ML estimates for known or invented materials.

Compound; Symmetry; Theory; Formation energy [eV/atom]
monoclinic TlAgOsF6; C2; ML-r2SCAN+rVV10; -1.8